IrLaO3 (space group Pnma, #62), (140) facet / ML-r2SCAN / ionisation energy 4.25 eV
TiPmPO6 (space group P312, #149) / ML-r2SCAN / shear modulus 79 GPa
hexagonal WSe2(0001) deposited on rhombohedral NaScO2(0001) / ML-r2SCAN+rVV10 with HSE06 band edges / valence band offset (WSe2 relative to NaScO2) -0.32 eV
Cr3S2 (space group P4/mbm, #127), (201) facet / an ML model of the study of adsorption in HSE06 (starting from r2SCAN's structures) / nitrogen adsorption energy calculated with the HSE06 hybrid functional -0.25 eV
R-3m BaGeF6(11-20) on Amm2 BaTiO3(100) / ML-r2SCAN+rVV10 (remark: this method failed a lab check) / work of interfacial separation 0.71 J/m^2
MoSe2 (space group R3m, #160), cobalt replacing molybdenum (Co_Mo) / ML-r2SCAN+rVV10 with HSE06 band edges (remark: further charges may be stable) / (0/−1) acceptor level above the valence band 0.60 eV
amorphous Zr–Se (11 at.% Zr and 89 at.% Se) / ML-r2SCAN+rVV10 (remark: a learned potential made the glass) / energy of formation -0.19 eV/atom
Ga5Eu3O12 (space group Ia-3d, #230) / ML-r2SCAN / hole mass 11.3 m0
Ga2TiO5 (space group Pnma), (001) surface, from the bulk band edges / ML-r2SCAN / ionisation energy 8.09 eV
PrLaF6 (space group P321, #150) / ML-r2SCAN+rVV10 / bulk modulus K 116 GPa
AuInTe4 (space group C2/m, #12) / ML-r2SCAN+rVV10 / predicted bandgap energy 0.00 eV
Bi2Zn3MgTe4S3 (space group Cmcm, #63) / ML-HSE06 / predicted bandgap energy 1.23 eV
BiSbTe3 (space group R3m, #160), vanadium replacing bismuth / ML-DD-RSH-CAM (remark: further charges may be stable) / (0/−1) acceptor level above the valence band 0.21 eV
CuV4Nb2O10 (space group P1, #1) / ML-HSE06 / ion-clamped dielectric constant 7.48
Pb2TiHfS3O3 (space group Cm, #8) / ML-r2SCAN / ion-clamped dielectric constant 8.1
Ga2Ca3Ag2S2Cl6 (space group P-1, #2) / ML-HSEsol / predicted bandgap energy 3.06 eV